{"compound": "Ba2AuAs", "space_group": "Cmcm", "method": "ML-r2SCAN+rVV10", "ρλ product along the least favorable axis [×10⁻¹⁶ Ω m²]": 822}
{"compound": "Li2PtIrN2", "space_group": "Ibam", "method": "ML-r²SCAN", "ρλ product along the least favorable axis [×10⁻¹⁶ Ω m²]": 58}